According to ML-r2SCAN, a neutral Ni vacancy in Mg8Ni4B (space group Fd-3m) (Ni-rich) has a unrelaxed formation energy of 1.54 eV.
According to ML-r2SCAN, a neutral oxygen-site vacancy in Y$_{16}$Al$_{15}$CrO$_{48}$ (space group #2) (O-rich) has a unrelaxed formation energy of 6.6 eV.
At the ML-r2SCAN level, a neutral selenium-site vacancy in Cs$_{4}$VSe$_{4}$ (space group #142) (Se-rich) shows a unrelaxed formation energy of 3.63 eV.
At the ML-r2SCAN level, a neutral platinum-site vacancy in YPtSi$_{3}$ (space group #107) (Pt-rich) shows a unrelaxed formation energy of 3.67 eV.